Output of a DFT surrogate for known or invented materials (not calculations).

[ML-HSE06] Ag2Al2Te3Se in C2, Se antisite on the Al site (Se_Al) (remark: further charges may be stable): (+1/0) donor level above the valence band = 0.44 eV